Estimates for ideal, clean interfaces

cubic OsSi(100) with a cubic Si(111) overlayer | ML-predicted r2SCAN+rVV10 | interfacial work of separation 3.59 J/m^2
HfC(110) (rock salt structure) with a Be(0001) overlayer | ML-predicted r2SCAN+rVV10 (remark: this method has passed no lab check, and failed one on pairs that react) | interfacial work of separation 3.92 J/m^2
R-3m Y2C(0001) on Fm-3m Ni(111) | ML-predicted r2SCAN+rVV10 | interfacial work of separation 3.69 J/m^2
rhombohedral PrAlO$_3$(01$\bar{1}$2) with a hexagonal Zr(10$\bar{1}$0) overlayer | ML-predicted r2SCAN+rVV10 (remark: this method failed a lab check: work of separation) | interfacial work of separation 2.04 J/m^2